Estimates from a network trained on simulations for possibly hypothetical materials:

Compound & Symmetry & Theory & Remark & Result \\
\hline
Nb4Tc5Cr & P4/mmm & ML-r2SCAN & - & interband contribution to ε$_{2}$ at 3 eV 29 \\
Mg2CdF6 & Pbcn & ML-r2SCAN+U & - & mean atomic volume 12 Å3/atom \\
LaCe2InN4 & P2/m & ML-r2SCAN & - & density of states at the Fermi energy including spin-orbit interaction 0.54 per eV per atom \\
monoclinic Cd1 Cl4 F6 H10 Mo4 N2 & P2$_{1}$ & ML-HSE06 & - & predicted band gap including spin-orbit coupling 3.1 eV \\
Na2Ca3Cl8 & R-3m & ML-r2SCAN & - & electron effective mass for density of states calculations 0.8 m₀ \\
Ba2Ga2SiO7 & P21 & ML-r2SCAN & - & mean polar LO phonon energy 52 meV \\
orthorhombic B2 O5 Sr2 & P2$_{1}$2$_{1}$2$_{1}$ & ML-r2SCAN & - & highest e$_{31}$,f under substrate clamping 0.23 C/m2 \\
LaRh(010) on Sb$_{2}$TeSe$_{2}$(0001) & - & ML-r2SCAN+rVV10 with HSE06 band edges & this method failed a lab check & hole injection barrier 0.6 eV \\